1. orthorhombic polonium dioxide (PoO₂) (Ima2): ML-DFT (r2SCAN) vibrational Helmholtz free energy at 50 K 52.0 meV/atom
2. monoclinic aluminum nickel bismuth antimonide (AlNi₂BiSb) (P2₁/m): ML-r2SCAN+rVV10 spectral position of the reflectivity minimum 476 nm
3. cubic ordered Al₄.₅In₁.₅SnRu₃ (Pm3̄m): ML-DFT (r2SCAN) visible light transmission (VLT) through a 10 nm film 28.5 %
4. monoclinic lanthanum copper selenide (La₂CuSe₄) (P2₁/c): ML-DFT (r2SCAN) average LO phonon energy 20.6 meV
5. triclinic Sb₁₂H₁₀Cl₂FKO₅ (P1̄): ML-r2SCAN+rVV10 shifted to the HSE06 gap long-wavelength Δn 0.29
6. SrPb2MnBr8 (P2/m): ML-hybrid DFT (HSE06) predicted band gap including spin-orbit coupling 3.26 eV
7. orthorhombic Sc₂Ga₄As₆C₃O₂₁ (Pca2₁): ML-DFT (r2SCAN) vibrational Helmholtz free energy at 600 K -30 meV/atom
8. hexagonal Ir₆TeIn₈ (P6₃/m): ML-DFT (r2SCAN) crystal density 12.1 g/cm³
9. orthorhombic gadolinium sesquicarbide (Gd₂C₃) (Imm2): ML-DFT (r2SCAN) elastic constant C44 53.6 GPa
10. orthorhombic Pd-Sc-Au compound PdSc₅Au₆ (Cmmm): ML-DFT (r2SCAN) opaque-surface solar absorptance α_sol 39.7 %
11. trigonal lanthanum copper oxide (La₆Cu₆O₁₇) (P312): ML-DFT (r2SCAN) bulk modulus under hydrostatic loading 137 GPa
12. tetragonal Hf-Sc-Cd-Sn compound Hf₇Sc₄₃Cd₅Sn₇ (P4/mmm): ML-DFT (r2SCAN) ΔHf (incl. SOC) -0.23 eV per atom
13. orthorhombic calcium silicide (CaSi₆) (Cmcm): ML-DFT (r2SCAN) spectral position of the reflectivity minimum 652 nm
14. monoclinic RbHAc₄O₄Cl₆ (C2/c): ML-r2SCAN+rVV10 shifted to the HSE06 gap refractive-index anisotropy at 589 nm 0.0183
15. Sr(H2SO4)2(HSO4)2 (P-1): ML-r2SCAN+rVV10 shifted to the HSE06 gap E_onset (direct absorption, α = 10/μm) 9.72 eV
16. triclinic TlSeS (P1): ML-r2SCAN+rVV10 shifted to the HSE06 gap predicted onset–gap separation (E_onset − E_gap) 0.303 eV
17. CsAg2TaTe4 (Ama2): ML-r2SCAN+rVV10 splitting between the lowest and second-lowest conduction bands 0.02 eV
18. monoclinic La₃GePPd₇ (Pm): ML-DFT (r2SCAN) spectral reflectance R(λ) at 550 nm 46.4 %
19. monoclinic MgZnTe₂N₄ (C2/m): ML-r2SCAN+U and HSE06 combined IR intensity of all vibrational modes 6815 km/mol
20. SrMg3Zn2In5Cu5 (P63/mmc): ML-DFT (r2SCAN) predicted band gap including spin-orbit coupling 0.00 eV
21. tetragonal Sc-Cr-Ta-Rh compound ScCr₄TaRh₄ (P4/m): ML-DFT (r2SCAN) worst-axis ρ0λ 27.3 ×10⁻¹⁶ Ω m²
22. Mg6Ti5Zn (Immm): ML-DFT (r2SCAN) cohesive energy 2.87 eV per atom
23. anticotunnite cesium sulfide: ML-r2SCAN+rVV10 theoretical minimum κL 0.246 W m-1 K-1
24. double perovskite He₂CaZrF₆: ML-DFT (r2SCAN) vibrational Helmholtz free energy at 200 K 19.4 meV/atom
25. monoclinic ordered Ti₀.₈Hf₀.₂ (Cm): ML-DFT (r2SCAN) electronic density of states at the Fermi level N(EF) 0.89 per eV per atom
26. cubic magnesium selenide (MgSe) (F4̄3m), Se vacancy: ML-DD-RSH-CAM (remark: further charges may be stable) E_CBM - E(0/-1) 0.20 eV
27. monoclinic CoAlTeO₆ (C2/c): ML-r2SCAN+U largest local spin moment inside an integration sphere 3.12 μ_B
28. monoclinic calcium yttrium hafnium telluride (Ca₂YHfTe₄) (P2/m): ML-DFT (r2SCAN) unscreened Drude plasma frequency ħω_p 3.33 eV
29. monoclinic Cd₃Co₃TcSe₄S₁₃ (C2/c): ML-DFT (r2SCAN) vibrational Helmholtz free energy at 200 K 17.8 meV/atom
30. Ag2GeS3 (Cmc21), Mn on Ge's site: ML-r2SCAN, against HSE06's band edges deepest defect level measured from the nearest band edge 0.62 eV
31. monoclinic yttrium lutetium hafnium oxide (YLuHf₂O₇) (P2₁/c): ML-hybrid DFT (HSE06) predicted SOC-corrected minimum direct gap 5.90 eV
32. orthorhombic zinc tantalum nitride (Zn₂TaN₃) (Cmcm): ML-DFT (r2SCAN) predicted ∂Eg/∂(ln V) 1.07 eV